Approximate values from a learned model for real and hypothetical materials (not first-principles results)

ML-r2SCAN meta-GGA gives Ca2TlF6 [#2] a transverse sound speed of 2.49 km/s.
ML-r2SCAN meta-GGA predicts that MgPd3Al [#12] has a transverse sound speed of 2.36 km/s.
ML-r2SCAN meta-GGA gives LaRu2NP [#63] a transverse sound speed of 3.08 km/s.
ML-r2SCAN meta-GGA gives MgSeF6 [#2] a transverse sound speed of 2.75 km/s.
ML-r2SCAN meta-GGA gives BaPdSi [P213] a transverse sound speed of 2.08 km/s.
ML-r2SCAN meta-GGA gives NdNi3Se4 [#223] a transverse sound speed of 2.15 km/s.
ML-r2SCAN meta-GGA gives Zn4CuSi4Ni4Ir [#119] a transverse sound speed of 2.64 km/s.
ML-r2SCAN+rVV10 gives C10H11Br3O [#9] a transverse sound speed of 1.52 km/s.
ML-r2SCAN meta-GGA gives ZrNbGe2Sb2 [P4mm] a transverse sound speed of 3.28 km/s.
ML-r2SCAN meta-GGA predicts that RhCu2Sn4 [#12] has a transverse sound speed of 2.19 km/s.
ML-r2SCAN+U predicts that MnFeIn2O6 [#157] has a transverse sound speed of 3.35 km/s.
ML-r2SCAN meta-GGA predicts that Y2Ta2GeSi [P4mm] has a transverse sound speed of 2.73 km/s.
ML-r2SCAN meta-GGA gives Y2Ni4TaPt3 [#115] a transverse sound speed of 2.10 km/s.
ML-r2SCAN meta-GGA predicts that Mn2Cr2Fe7Se12 [#7] has a transverse sound speed of 1.83 km/s.
ML-r2SCAN meta-GGA predicts that SrNi12B6 [#166] has a transverse sound speed of 3.77 km/s.
ML-r2SCAN meta-GGA predicts that Re2TaGa [#123] has a transverse sound speed of 2.58 km/s.
ML-r2SCAN+rVV10 predicts that Ca3In5Sn6Te18 [#65] has a transverse sound speed of 1.68 km/s.
ML-r2SCAN meta-GGA predicts that Ca2VPt3B4 [#10] has a transverse sound speed of 2.90 km/s.
ML-r2SCAN+U predicts that In2CrHfO8 [#65] has a transverse sound speed of 3.33 km/s.
ML-r2SCAN meta-GGA gives CrVB [#70] a transverse sound speed of 5.61 km/s.
ML-r2SCAN+U gives MnPtF6 [#148] a transverse sound speed of 1.95 km/s.
ML-r2SCAN+U gives Gd2Ni3Sn3Bi4O18 [P21] a transverse sound speed of 2.79 km/s.
ML-r2SCAN meta-GGA gives BaY2LaFe [#4] a transverse sound speed of 1.72 km/s.
ML-r2SCAN meta-GGA gives LaIr2Zn4 [#7] a transverse sound speed of 1.69 km/s.
ML-r2SCAN meta-GGA predicts that Li6MgAl2 [#166] has a transverse sound speed of 4.11 km/s.
ML-r2SCAN meta-GGA predicts that V2ZnGa3SbAu2 [#10] has a transverse sound speed of 2.18 km/s.
ML-r2SCAN meta-GGA predicts that NbCoCu [#187] has a transverse sound speed of 2.78 km/s.
ML-r2SCAN meta-GGA gives In24Ga5Ni16Sn25 [I-4] a transverse sound speed of 2.08 km/s.
ML-r2SCAN+rVV10 gives Tl2TeS2 [#9] a transverse sound speed of 1.099 km/s.
ML-r2SCAN meta-GGA predicts that Mg6IrPd2 [#164] has a transverse sound speed of 2.23 km/s.
ML-r2SCAN+rVV10 predicts that Sr2As [Pm-3m] has a transverse sound speed of 2.29 km/s.
ML-r2SCAN meta-GGA gives NbPd9Sn2 [#123] a transverse sound speed of 2.48 km/s.